Rough figures, taken from calculations and perturbed at random

A complex of a Sr substitutional on Hf and a Nb substitutional on Hf in monoclinic HfO₂ in P2₁/c, monoclinic was studied in approximate HSE06 (remark: the host may rearrange around Nb_Hf–Sr_Hf(+2); a lower state of Nb_Hf–Sr_Hf(+2) may be missing; the host may rearrange around Sr_Hf(+1)), where its binding energy (Nb_Hf⁺ + Sr_Hf⁺ → (Nb_Hf–Sr_Hf)²⁺, positive means attraction) equals 0.33 eV.

N on O's site next to N on O's site in theta-Al2O3 in C2/m was studied in approximate HSE06, where its binding energy (N_O⁰ + N_O⁰ → (N_O–N_O)⁰, positive means attraction) equals 1.6 eV.

A complex of the H interstitial and substitutional Ge in Si was studied in approximate HSE06, where its binding energy (neutral defects, positive means attraction) equals -0.33 eV.